tetragonal LaPd2Ga2 [P4/nmm, #129] was studied in ML-r2SCAN meta-GGA, where its free-carrier plasma frequency equals 4.35 eV.

GaTaO4 [C2] was studied in ML-r2SCAN, quasi-harmonic to first order, where its r2SCAN-calculated average linear thermal expansivity at T = 300 K equals 3.7 10⁻⁶/K.

Within ML-r2SCAN with HSE06 band edges, a sulfur-on-oxygen antisite (S_{O}) in orthorhombic Cu2ZnGeO2S2 [Pmn2_1, #31] (under the most favorable growth conditions for the defect) (remark: further charges may be stable) is found to have an energy of defect formation with the Fermi level at the gap centre of 0.60 eV.

Within ML-r2SCAN meta-GGA, monoclinic RuAl15C16 [Cm, #8] is found to have an E_f of -0.02 eV per atom.

Within an ML model of a dielectric-dependent hybrid + spin-orbit coupling, a LaAl0.25Sc0.75O3/K0.5Na0.5SbO3 heterostructure, (001) orientation, at the in-plane lattice constant of LSAT (remark: this method failed a lab check) is found to have a band offset VBM(LaAl0.25Sc0.75O3) − VBM(K0.5Na0.5SbO3) of 0.83 eV.

Ba2In2O5 [Pbam] was studied in ML-r2SCAN+U+rVV10, where its mh equals 1.13 m0.

Within ML-r2SCAN+rVV10, a film of RuAl (110) on TiSi-terminated Ti5Si3 (0001) (remark: this method failed a lab check) is found to have an ideal work of separation of 3.99 J m-2.

A neutral Mn vacancy in Pt2MnSn [I4/mmm] (Mn-rich) was studied in ML-r2SCAN meta-GGA, where its defect formation energy equals 0.89 eV.

Within ML-DFT (PBEsol), the (012) surface of Hf4FeC3P2 [P21/m] is found to have an E_vac − EF of 4.18 eV.

AuZn/InAs (110) was studied in ML-r2SCAN with HSE06 band edges (remark: this method failed a lab check), where its n-type barrier height equals -0.29 eV.

The (001) surface of RbPd2Ga2 [Fmmm] was studied in ML-r2SCAN meta-GGA, where its E_vac − EF equals 1.61 eV.

Within ML-r2SCAN+rVV10 with HSE06 band edges, the Os (0001)–monolayer GeSe interface (remark: this method failed a lab check) is found to have an n-type barrier height of 0.86 eV.